Estimates for ideal, clean interfaces

According to ML-estimated r2SCAN+rVV10, hexagonal NiSb(10-11) on a zinc-blende BeTe(100) substrate (remark: this method failed a lab check: work of separation) has an ideal work of separation (W_sep) of 1.4 J m-2.